Surrogate-model predictions

crystal & method & remark & result \\
\hline
Ir(111) on PbO(001) (litharge structure) & surrogate r2SCAN+rVV10 & this method failed a lab check: a work of adhesion's change between two substrates & work of separation (WoS) 1.17 J/m² \\
rhombohedral Sb (01-15) grown on cubic DyH$_2$ (111) & surrogate r2SCAN+rVV10 & - & work of interfacial separation 1.05 J/m² \\
Co$_{2}$AlSi$_{2}$ (0001) grown on potassium hexachloroplatinate (110) & surrogate r2SCAN+rVV10 & this method failed a lab check: work of separation & work of interfacial separation 0.4 J/m² \\
P63/mcm Hf5Ge3(10-10) on P-421c Pd4Se(001) & surrogate r2SCAN+rVV10 & - & work of interfacial separation 4.94 J/m² \\
tetragonal MnIr (112) grown on tetragonal TaMoN (001) & surrogate r2SCAN+rVV10 & - & work of interfacial separation 2.51 J/m² \\
Pm-3m HfRu(111) on Pm-3m ScRh3(111) & surrogate r2SCAN+rVV10 & - & work of interfacial separation 4.09 J/m² \\
Fm-3m LaSb(100) on P21/c Ba3P14(010) & surrogate r2SCAN+rVV10 & this method failed a lab check: work of separation & work of interfacial separation 0.56 J/m² \\
rhombohedral PdCoO$_2$ (0001) grown on bcc K (111) & surrogate r2SCAN+rVV10 & - & work of interfacial separation 2.85 J/m² \\
tetragonal Zr$_9$S$_2$ (101) grown on rhombohedral KTbS$_2$ (10-14) & surrogate r2SCAN+rVV10 & this method failed a lab check: work of separation & work of interfacial separation 1.76 J/m² \\
cubic KZnF$_3$ (110) grown on rhombohedral CdCN$_2$ (11-20) & surrogate r2SCAN+rVV10 & - & work of interfacial separation 0.8 J/m² \\
calcium bromide (110)/barium hexafluorostannate (11$\bar{2}$0) & surrogate r2SCAN+rVV10 & - & work of interfacial separation 0.39 J/m² \\
α-Ti$_2$Se (100) grown on cubic NaBr (110) & surrogate r2SCAN+rVV10 & this method failed a lab check: work of separation & work of interfacial separation 0.62 J/m² \\
rhombohedral Ba$_2$PCl (10-14) grown on tetragonal AlInAs$_2$ (100) [zincblende (110)] & surrogate r2SCAN+rVV10 & - & work of interfacial separation 0.79 J/m² \\
TiAl-terminated Ti$_3$AlN (001) covered by Hf (0001) & surrogate r2SCAN+rVV10 & this method has passed no lab check, and failed one on pairs that react & work of separation (WoS) 3.55 J/m² \\
L12 CuAu$_3$ (111) grown on tetragonal ThOTe (001) & surrogate r2SCAN+rVV10 & this method failed a lab check: work of separation & work of interfacial separation 0.78 J/m² \\
P-3m1 SnSe2(0001) on R-3 YI3(0001) & surrogate r2SCAN+rVV10 & - & work of interfacial separation 0.19 J/m² \\
CsCl-type NdCd (100) grown on trigonal Ni$_2$In$_3$ (0001) & surrogate r2SCAN+rVV10 & - & work of interfacial separation 2.49 J/m² \\
Ti(0001) on C(0001) (graphite structure) & surrogate r2SCAN+rVV10 & this method failed its lab check & work of separation (WoS) 1.79 J/m² \\
I222 Ag2BaSnS4(010) on Pmn21 Cu2CdSiSe4(010) & surrogate r2SCAN+rVV10 & - & work of interfacial separation 0.38 J/m² \\
P63/mmc Ti(0001) on Im-3m Cs(100) & surrogate r2SCAN+rVV10 & - & work of interfacial separation 0.91 J/m² \\
Fd-3m Bi2Ru2O7(100) on I4/mmm CaO2(001) & surrogate r2SCAN+rVV10 & this method failed a lab check: work of separation & work of interfacial separation 1.36 J/m² \\
enargite Cu$_3$AsS$_4$ (010) grown on cubic GaSb (110) & surrogate r2SCAN+rVV10 & - & work of interfacial separation 0.75 J/m² \\
bcc W (100) grown on orthorhombic BaGeO$_3$ (001) & surrogate r2SCAN+rVV10 & this method failed a lab check: work of separation & work of interfacial separation 1.24 J/m² \\
C2/c Ta6S(001) on Pnma Ni2Ge(100) & surrogate r2SCAN+rVV10 & - & work of interfacial separation 4.5 J/m² \\